Machine-learning estimates, not calculations

I4/mcm CuAl2(101) on P63/mmc Tm(10-10); surrogate r2SCAN+rVV10; ideal work of separation (W_sep) 2.9 J m-2